These calculated values have been blurred a little, so none is exact

A nearest-neighbor pair of Zn at a Ga site and Al replacing a Ga atom in wurtzite GaN was studied in approximate HSE06, where its pair binding energy for a Fermi level at the conduction band's bottom equals 0.11 eV.